Estimated by a model fitted to DFT

diamond (carbon), defect pair of a substitutional silicon impurity and a substitutional scandium impurity
functional: surrogate HSE06 hybrid DFT
binding energy (positive if they attract) (Fermi level at the valence band's top): 1.49 eV

rutile SnO2 (space group P42/mnm), Na on Sn's site next to Zn on Sn's site
functional: ML-predicted HSE06 hybrid DFT
binding energy (positive if they attract) (Na_Sn(-1) + Zn_Sn(0) → Na_Sn–Zn_Sn(-1)): 1.61 eV